ML-r2SCAN+rVV10 gives Ga4Ge3Se4Si (P-3m1) a shear modulus of 24.7 GPa.

ML-r2SCAN+rVV10 gives the (010) surface of Sn2MoO5 (P21/c) a surface energy of 0.27 J/m².

ML-DFT-r2SCAN gives CaF4Pd (I4/mcm) an electronic permittivity of 2.81.

ML-r2SCAN+rVV10 gives Mo3Nb9Ni2Ta4Te6 (P-6m2) a plasma frequency of 2.16 eV.

ML-r2SCAN+rVV10 gives cubic LaS (100) grown on monoclinic HfO2 (111), fit 2 (remark: this method failed a lab check) a work of separation of 0.93 J/m².

ML-DFT-r2SCAN predicts that B12Ta3W2 (P6/mmm) has a bulk modulus of 309 GPa.

ML-r2SCAN+rVV10 with HSE06 band edges gives Sb (01-12)/1L-WSSe (S side down) (remark: this method failed a lab check) an electron barrier of 0.38 eV.

ML-r2SCAN+rVV10 with HSE06 band edges gives monolayer GeS on Rh(110) (remark: this method failed a lab check) an electron barrier of 0.98 eV.

ML-DFT-r2SCAN gives V4Cd3NiAg4O16 (P1) an electron effective mass of 3.6 electron masses.

ML-r2SCAN+D3 gives a-Te61Ge20Si11Se8 (remark: a learned potential made the glass) a formation energy of 0.01 eV/atom.

an ML model of a dielectric-dependent hybrid + SOC predicts that the junction between β-Al0.5In0.25Ga1.25O3 and β-In0.25Al0.75GaO3, strained to β-AlGaO3 (010) (remark: this method failed a lab check) has an electron barrier from the first layer into the second of 0.31 eV.

ML-DFT-r2SCAN gives OsIr (P21/m) a formation energy of 0.01 eV per atom.